Machine-learning estimates.

Ti-Au-Ru compound Ti2AuRu (space group #63) / ML-r2SCAN+rVV10 / bulk modulus B0 186 GPa
CsCu2RhSb3O11(OH) (space group P-1) / ML-r2SCAN / bulk modulus B0 79 GPa
Hf8Nb2AlCu4Pt18 (space group #1) / ML-r2SCAN+rVV10 / bulk modulus B0 221 GPa
UPt2Si (uranium platinum silicide) (space group #12) / ML-r2SCAN / bulk modulus B0 155 GPa
Cr2MnNi (space group P4/mmm) / ML-r2SCAN / bulk modulus B0 116 GPa
Ba2N2BiFe (space group #187) / ML-r2SCAN+rVV10 / bulk modulus B0 56 GPa
Nb2In7N (space group P-3m1) / ML-r2SCAN / bulk modulus B0 67 GPa
Ca2FePtSn4 (space group Amm2) / ML-r2SCAN / bulk modulus B0 65 GPa
Zr-Nb-V-W compound ZrNbVW (space group #216) / ML-r2SCAN / bulk modulus B0 158 GPa
CsBSe2 (space group #15) / ML-r2SCAN / bulk modulus B0 14 GPa
Sr3AlV2O9 (strontium aluminum vanadium oxide) (space group #164) / ML-r2SCAN+U / bulk modulus B0 188 GPa
NdPmF6 (neodymium promethium fluoride) (space group #150) / ML-r2SCAN / bulk modulus B0 117 GPa